Properties predicted by machine learning for real and hypothetical materials

[ML-r2SCAN+rVV10] Rb2Nb9In12O22 [P-6m2]: magnetization M = 0.000 μ_B/atom
[ML-r2SCAN+rVV10] I41/amd Mg2NF(101) on I4/mmm Ca4P2O(101): interfacial dipole = 0.00 eV
[ML-GGA-PBEsol] Ti4Be6Re3Mo2 [Pmmm]: volume = 12.2 Å³/atom
[ML-HSE06+D3] In2Al3BiSb4 [R3m]: magnetization M = 0.000 μ_B/atom
[ML-r²SCAN] ZnB2O4 [R-3]: optical birefringence = 0.021
[ML-r²SCAN] MgIn2Te2O2 [R-3m]: r2SCAN band gap without spin-orbit coupling = 1.24 eV
[ML-r²SCAN] Cs2SrO2 [Ibam]: conduction-band polaron binding energy = 99 meV
[ML-r²SCAN] B2S3 [I213]: tensile modulus = 18.4 GPa
[ML-r²SCAN] Ti5WN6 [C2/m]: single-crystal elastic constant C12 = 181 GPa
[ML-r²SCAN] Y4MnZn3 [Pmmm]: single-crystal elastic constant C12 = 45 GPa
[ML-r²SCAN] Ir4Zn [I4/m]: Im ε_inter at ħω = 1 eV = 71
[ML-r2SCAN+rVV10 shifted to the HSE06 gap] AsOI [C2]: 589 nm refractive index = 2.47